Estimates for ideal, clean interfaces

- L12 ScRh₃(111) on a trigonal BaMg₂Sb₂(0001) substrate: ML-predicted r2SCAN+rVV10 (remark: this method failed a lab check: work of separation) interface separation energy 2.04 J/m^2
- Pm-3m TmAu(111) on P-6m2 MoC(11-20): ML-predicted r2SCAN+rVV10 interface separation energy 3.18 J/m^2
- Fm-3m CoSi2(110) on P3m1 CuScS2(11-20): ML-predicted r2SCAN+rVV10 (remark: this method failed a lab check: work of separation) interface separation energy 1.53 J/m^2
- monoclinic CoGe(100) on a β-W(100) substrate: ML-predicted r2SCAN+rVV10 interface separation energy 4.64 J/m^2
- cubic TiRu(111) on a tetragonal Ba₂HfS₄(101) substrate: ML-predicted r2SCAN+rVV10 (remark: this method failed a lab check: work of separation) interface separation energy 2.35 J/m^2
- cubic LaSn₃(110) on a cubic C(110) substrate: ML-predicted r2SCAN+rVV10 (remark: this method failed a lab check: work of separation) interface separation energy 2.65 J/m^2
- CrB-type NiB(110) on a hexagonal LiO(0001) substrate: ML-predicted r2SCAN+rVV10 (remark: this method failed a lab check: work of separation) interface separation energy 1.09 J/m^2
- monoclinic TiO(001) on a fcc Au(111) substrate: ML-predicted r2SCAN+rVV10 interface separation energy 2.34 J/m^2